Estimates for ideal, clean interfaces

V₃B₄(001) [Immm] on MgCl₂(0001) [P3̄m1]
functional: ML-estimated r2SCAN+rVV10
remark: this method failed a lab check: work of separation
interfacial work of separation: 0.55 J/m2

W(110) deposited on ZnF₂(100)
functional: ML-estimated r2SCAN+rVV10
remark: this method has passed no lab check, and failed one on pairs that react
interfacial work of separation: 1.61 J/m2

Fd-3m ZrMo2(110) on F-43m Li2AgSb(110)
functional: ML-estimated r2SCAN+rVV10
remark: this method failed a lab check: work of separation
interfacial work of separation: 2.28 J/m2

PtSi(101) [Pnma] on CaGa₄O₇(110) [C2/c]
functional: ML-estimated r2SCAN+rVV10
remark: this method failed a lab check: work of separation
interfacial work of separation: 1.63 J/m2

I4/m Nb5Te4(100) on Fm-3m LaMg3(110)
functional: ML-estimated r2SCAN+rVV10
interfacial work of separation: 0.89 J/m2

Y₃Ge₄(001) [Cmcm] on Pd₇Se₄(110) [P2₁2₁2]
functional: ML-estimated r2SCAN+rVV10
interfacial work of separation: 3.07 J/m2

P63/mmc Dy(10-10) on Fm-3m CoSi2(110)
functional: ML-estimated r2SCAN+rVV10
interfacial work of separation: 3.85 J/m2

IrSi(010) [Pnma] on MoSi₂(101) [I4/mmm]
functional: ML-estimated r2SCAN+rVV10
interfacial work of separation: 3.64 J/m2

Zr₃GeO₈(101) [I4̄2m] on InF₃(011̄2) [R3̄c]
functional: ML-estimated r2SCAN+rVV10
interfacial work of separation: 1.35 J/m2

La₂O₂Se(0001) [P3̄m1] on C(110) [Fd3̄m]
functional: ML-estimated r2SCAN+rVV10
interfacial work of separation: 1.61 J/m2

Ti(0001) deposited on YTaO₄(010)
functional: ML-estimated r2SCAN+rVV10
remark: this method failed a lab check: a work of adhesion's change between two substrates
interfacial work of separation: 2.18 J/m2

HfSi₂(021) [Cmcm] on La₂O₂S(0001) [P3̄m1]
functional: ML-estimated r2SCAN+rVV10
remark: this method failed a lab check: work of separation
interfacial work of separation: 1 J/m2